Crystal	Symmetry	Functional	Static dielectric constant
thorium diselenide (ThSe2)	Pnma	ML-r2SCANh	25.2
CdZn4O5	P4/nmm	ML-r2SCAN	13.9
BiIn2Se4	P4/nnc	ML-HSEsol	16.2
BaYAgO2S	Cmcm	ML-r2SCAN and r2SCAN+rVV10	17.4
Li2Mg2O3	R-3m	ML-r2SCAN	10.1
CoY2O4	I41/amd	ML-r2SCAN+U and HSE06	14.9
ZnBi2GeO6	R3	ML-r2SCAN	34.9
BiInMoO6	P-31c	ML-r2SCAN	99
Cu2Si2O5	Ccc2	ML-r2SCAN+U and HSE06	5.06
SrCdGa4O8	Imm2	ML-r2SCANh	13.8
AlPSe2S2	P1	ML-r2SCAN	7.4
Ag2SrSnS4	Pmn21	ML-r2SCAN and PBEsol+U	10.3
Mg3Te2S	P-3m1	ML-r2SCAN and r2SCAN+rVV10	20.0
Cd2SnO4	Pbam	ML-r2SCAN	13.4
LiAgS	R-3m	ML-r2SCAN	14.8
Gd2W2O7	I4_1/a	ML-r2SCAN+U, with HSE06's ε∞	26.1
TiRhSn	Cm	ML-r2SCAN	36.7
LiCdAlS3	Cm	ML-r2SCAN	7.5
HAsTeO5	P-1	ML-r2SCAN	11.6
PbSn2(CN)6	P-3	ML-r2SCAN and r2SCAN+rVV10	14.3
Mg2Nb2VO8	C2/c	ML-r2SCAN+U and HSE06	15.1
Ba3Li6MgGe3Se13	I-42m	ML-r2SCAN and r2SCAN+rVV10	9.9
La3MgCd2Sb3O3	P-1	ML-r2SCAN	25.9
Si37C35	P3m1	ML-r2SCAN	9.8